| Formula | Symmetry | Functional | Formation energy with spin-orbit coupling [eV/atom] |
|---|---|---|---|
| Hf3Ta7Sb5 | P21212 | ML-r2SCAN | -0.31 |